Approximate values from a learned model (not calculations).

With ML-r2SCAN+U, we obtain for Na<sub>2</sub>ZrO(P<sub>2</sub>O<sub>7</sub>) (P2<sub>1</sub>/c, monoclinic) a hole mass of 12 m_e.
Calculations on Ni<sub>3</sub>PuO<sub>6</sub> (P2/m, monoclinic) with ML-DFT-r2SCAN yield a hole mass of 4 m_e.
With ML-r2SCAN+rVV10, we obtain for Rb<sub>2</sub>PaTlCl<sub>8</sub> (Imma, orthorhombic) a hole mass of 2.7 m_e.
With ML-r2SCAN+rVV10, we obtain for CsLiMgS<sub>2</sub> (Cmme, orthorhombic) a hole mass of 1.9 m_e.
With ML-DFT-r2SCAN, we obtain for K<sub>3</sub>BePbF<sub>9</sub> (P3, trigonal) a hole mass of 28 m_e.
With ML-r2SCAN+rVV10, we obtain for Mn<sub>3</sub>HgH<sub>4</sub>Se<sub>4</sub>I<sub>3</sub>F (C2/m, monoclinic) a hole mass of 1.7 m_e.
With ML-r2SCAN+rVV10, we obtain for C<sub>20</sub>H<sub>14</sub>CuN<sub>10</sub>Zn<sub>14</sub>S<sub>4</sub> (P-1, triclinic) a hole mass of 8 m_e.
Calculations on Cs<sub>5</sub>LiV<sub>2</sub>GeS<sub>10</sub> (C2/m, monoclinic) with ML-r2SCAN+rVV10 yield a hole mass of 5 m_e.
Calculations on Cu4CrPtO6 (P63/mmc) with ML-r2SCAN+U yield a hole mass of 3 m_e.
With ML-r2SCAN+rVV10, we obtain for Li(NH<sub>3</sub>)I (P2<sub>1</sub>/m, monoclinic) a hole mass of 1.9 m_e.
With ML-DFT-r2SCAN, we obtain for Ba<sub>8</sub>HfZr<sub>7</sub>O<sub>24</sub> (C222<sub>1</sub>, orthorhombic) a hole mass of 3.1 m_e.
Calculations on Ba<sub>7</sub>La<sub>2</sub>Cd<sub>2</sub>Sb<sub>4</sub>As<sub>4</sub> (Ibam, orthorhombic) with ML-r2SCAN+rVV10 yield a hole mass of 0.6 m_e.
Calculations on GdY3Lu8Al20O48 (C2/m) with ML-r2SCAN+rVV10 yield a hole mass of 6 m_e.
With ML-r2SCAN+U, we obtain for Zn<sub>3</sub>CoFe<sub>8</sub>O<sub>16</sub> (P-4m2, tetragonal) a hole mass of 2.1 m_e.
Calculations on BaNbWO<sub>6</sub> (C2, monoclinic) with ML-r2SCAN+U yield a hole mass of 10 m_e.
With ML-DFT-r2SCAN, we obtain for Be<sub>2</sub>CuSn<sub>3</sub>O<sub>9</sub> (R-3c, rhombohedral) a hole mass of 8 m_e.